## F-43m CdTe(110) on P63mc GaN(11-20)
ML-r²SCAN+rVV10 results
remark: this method failed a lab check
work of separation: 0.61 J/m^2

## Fm-3m PtIn2(111) on Pm-3m LuMg(100)
ML-r²SCAN+rVV10 results
remark: this method failed a lab check
work of separation: 2.68 J/m^2

## La₁₀Si₈O₃ (101̄0) (P6/mmm)/Ni₂Si (001) (Pnma)
ML-r²SCAN+rVV10 results
remark: this method failed a lab check
work of separation: 2.90 J/m^2

## Cc Cu2GeSe3(010) on Pmc21 ScAlN2(110) [wurtzite (10-10)]
ML-r²SCAN+rVV10 results
remark: this method failed a lab check
work of separation: 1.38 J/m^2

## Ti₃InN (111) (Pm3̄m)/TlErS₂ (0001) (R3̄m)
ML-r²SCAN+rVV10 results
remark: this method failed a lab check
work of separation: 0.63 J/m^2

## InSb (110) (F4̄3m)/Si (111) (Fd3̄m), fit 4
ML-r²SCAN+rVV10 results
remark: this method failed a lab check
work of separation: 1.67 J/m^2

## CaZnF₄ (112) (I4₁/a)/CdS (110) (F4̄3m)
ML-r²SCAN+rVV10 results
remark: this method failed a lab check
work of separation: 0.79 J/m^2

## RbTbS₂ (101̄4) (R3̄m)/LiTaO₃ (112̄0) (R3c)
ML-r²SCAN+rVV10 results
remark: this method failed a lab check
work of separation: 0.95 J/m^2

## C2/m Al2O3(100) on P-4m2 InGaP2(100) [zincblende (110)]
ML-r²SCAN+rVV10 results
remark: this method failed a lab check
work of separation: 0.32 J/m^2

## CoGa (110) (Pm3̄m)/Sb₂S₃ (100) (Pnma)
ML-r²SCAN+rVV10 results
remark: this method failed a lab check
work of separation: 1.05 J/m^2

## LuVO₄ (100) (I4₁/amd)/SrS₂ (001) (I4/mcm)
ML-r²SCAN+rVV10 results
remark: this method failed a lab check
work of separation: 0.96 J/m^2

## P-3m1 TiTe2(0001) on P6/mmm LaGa2(10-11)
ML-r²SCAN+rVV10 results
remark: this method failed a lab check
work of separation: 0.98 J/m^2

## R-3m RbSmS2(10-14) on Pm-3m ZrIr3(111)
ML-r²SCAN+rVV10 results
remark: this method failed a lab check
work of separation: 1.73 J/m^2

## Pnma GdGaO3(110) on R-3 MgPdF6(01-12)
ML-r²SCAN+rVV10 results
remark: this method failed a lab check
work of separation: 1.27 J/m^2

## TaN (112̄0) (P6̄2m)/CuSbS₂ (001) (Pnma)
ML-r²SCAN+rVV10 results
remark: this method failed a lab check
work of separation: 0.67 J/m^2

## HfSiS (001) (P4/nmm)/BaNiO₃ (112̄0) (P6₃/mmc)
ML-r²SCAN+rVV10 results
remark: this method failed a lab check
work of separation: 0.93 J/m^2

## YSi₂ (001) (I4₁/amd)/BaWO₄ (001) (I4₁/a)
ML-r²SCAN+rVV10 results
remark: this method failed a lab check
work of separation: 0.63 J/m^2

## KI (100) (Fm3̄m)/HfN (100) (Fm3̄m)
ML-r²SCAN+rVV10 results
remark: this method failed a lab check
work of separation: 0.47 J/m^2

## SrHCl (001) (P4/nmm)/W (111) (Pm3̄n)
ML-r²SCAN+rVV10 results
remark: this method failed a lab check
work of separation: 0.95 J/m^2

## AlInP₂ (100) (P4̄m2) [zincblende (110)]/Sb₂Se₃ (100) (Pnma)
ML-r²SCAN+rVV10 results
remark: this method failed a lab check
work of separation: 0.45 J/m^2

## P3221 SiO2(01-11) on Pnnm OsAs2(001)
ML-r²SCAN+rVV10 results
remark: this method failed a lab check
work of separation: 1.43 J/m^2

## Ta₂Ni (110) (I4/mcm)/TaRu (101) (P4/mmm)
ML-r²SCAN+rVV10 results
remark: this method failed a lab check
work of separation: 5.18 J/m^2

## Ti₃InN (100) (Pm3̄m)/BaMoO₄ (001) (I4₁/a)
ML-r²SCAN+rVV10 results
remark: this method failed a lab check
work of separation: 1.96 J/m^2

## PdTe₂ (0001) (P3̄m1)/LaMg₂ (110) (Fd3̄m)
ML-r²SCAN+rVV10 results
remark: this method failed a lab check
work of separation: 2.09 J/m^2

## CsAu (100) (Pm3̄m)/Bi₂GeO₅ (100) (Cmc2₁)
ML-r²SCAN+rVV10 results
remark: this method failed a lab check
work of separation: 0.82 J/m^2

## WN (0001) (P6̄m2)/SiO₂ (101) (I4̄2d)
ML-r²SCAN+rVV10 results
remark: this method failed a lab check
work of separation: 2.95 J/m^2

## SrMg₂As₂ (101̄1) (P3̄m1)/PbO (100) (Pbcm)
ML-r²SCAN+rVV10 results
remark: this method failed a lab check
work of separation: 0.40 J/m^2

## Li (100) (Im3̄m)/KHgF₃ (100) (Pm3̄m), fit 2
ML-r²SCAN+rVV10 results
remark: this method failed a lab check
work of separation: 4.31 J/m^2

## Sc₂O₃ (100) (Ia3̄)/NiTiO₃ (101̄1) (R3̄)
ML-r²SCAN+rVV10 results
remark: this method failed a lab check
work of separation: 1.93 J/m^2

## Fm-3m Rh(110) on Immm V3B4(112)
ML-r²SCAN+rVV10 results
remark: this method failed a lab check
work of separation: 4.96 J/m^2

## R32 Ga7Te10(01-12) on I4/mmm Ba2ZnN2(110)
ML-r²SCAN+rVV10 results
remark: this method failed a lab check
work of separation: 0.93 J/m^2

## ZrAl₃ (101) (I4/mmm)/Ca₂ZnN₂ (001) (I4/mmm)
ML-r²SCAN+rVV10 results
remark: this method failed a lab check
work of separation: 1.71 J/m^2